Surrogate-model predictions

A C_Ce substitution next to W substituting for Ce in fluorite CeO2 was studied in ML-estimated HSE06 (remark: shallow levels aren't counted), where its thermodynamic charge transition level (-1/-2) from the valence band equals 3.08 eV. Within ML-estimated HSE06, a complex of substitutional Mo on the Si sublattice and Pd substituting for Si in diamond cubic Si (remark: shallow levels aren't counted) is found to have a transition level above valence band (0/-1) of 1.01 eV. A single Cl atom replacing C in the first coordination shell of the Sr_Si substitutional defect in 4H-SiC was studied in surrogate HSE06 (remark: shallow levels aren't counted), where its transition level above valence band (+1/0) equals 2.57 eV. A complex of a single In atom replacing Al and one Zr atom in place of a host Al atom at nearest-neighbour separation in wurtzite AlN was studied in surrogate HSE06 (remark: shallow levels aren't counted), where its ε(0/-1) above the valence band maximum equals 5.05 eV. Ge on Zr's site next to Ta on Hf's site in Hf0.5Zr0.5O2 in hafnia's polar orthorhombic form, with Hf and Zr in alternate (001) planes was studied in estimated HSE06 (remark: shallow levels aren't counted), where its E(-3/-5) − E_VBM equals 5.37 eV. The C_Ga-Ti_Ga complex in monoclinic Ga2O3 was studied in estimated HSE06 (remark: shallow levels aren't counted), where its position of the +3/+2 level above the VBM equals 0.1 eV. The Na_Si-V_Si pair in Si2N2O (Cmc21) was studied in ML-estimated HSE06 (remark: shallow levels aren't counted), where its transition level above valence band (0/-1) equals 1.85 eV. Within ML-predicted HSE06, Mg substituting for Hf paired with an O interstitial in monoclinic HfO2 (P21/c) (remark: shallow levels aren't counted) is found to have a ε(0/-2) above the valence band maximum of 1.73 eV. Within ML-predicted HSE06, a complex of Ni on the In site and a missing In atom in cubic In2O3 (remark: shallow levels aren't counted) is found to have a thermodynamic +1/0 level above the valence band of 1.06 eV. Within ML-estimated HSE06, interstitial Na next to interstitial W in bulk 2H-WS2 (remark: shallow levels aren't counted) is found to have a (+2/+1) level measured from the valence band maximum of 0.57 eV. Within ML-predicted HSE06, a complex of an Y dopant on an In site and a vanadium interstitial in InGaZnO4 (P2/m) (atomically ordered alloy) (remark: shallow levels aren't counted) is found to have a triple donor level (3+/2+) above E_v of 1.74 eV. Si on Ga's site next to Ta on Ga's site in wurtzite GaN was studied in surrogate HSE06 (remark: shallow levels aren't counted), where its +2/+1 level, VBM-referenced equals 2.5 eV.